ML estimates for known or invented materials (not calculations).

Crystal, Symmetry, Case, Functional, Remark, Result
amorphous Si0.6Sr0.4O1.6 on monolayer WSe2, -, -, ML-r2SCAN with hybrid band edges, a learned potential made the glass; this method failed a lab check, conduction band step from WSe2 to Si0.6Sr0.4O1.6 2.51 eV
C18H20V4NiO6, "P-1, No. 2", "(100) face, from the bulk band edges", ML-HSE06, -, ionisation energy 5.36 eV
germanium disulfide, "P63mc, No. 186", at 300 kelvin, ML-r2SCAN+rVV10, -, lattice thermal conductivity without isotope scattering 9.9 W/m-K
Cd4BeSe5, "I-4, No. 82", -, ML-HSE06, -, static dielectric constant ε_0 9.4